Machine-learning estimates for real and hypothetical materials

Formula, Method, Valence offset (film less substrate) [eV]
Pa-3 PtAs2(110) on I-43d Bi4Si3O12(110), ML-r²SCAN+rVV10 with HSE06 band edges, 2.18
CaMoO4 (001) on HfSe3 (001), ML-r²SCAN+rVV10 with HSE06 band edges, -2.58